- rhombohedral Ca2 O16 Zr7 (R-3), at 300 kelvin: ML-DFT-r2SCAN lattice contribution to thermal conductivity in the isotopically pure limit 5 W m⁻¹ K⁻¹